* monoclinic AgMgF5 (C2/c): ML-HSE estimated minimum direct energy gap 2.53 eV
* trigonal MgGa2Se2S2 (P-3m1): ML-r²SCAN+rVV10 estimated minimum direct energy gap 1.63 eV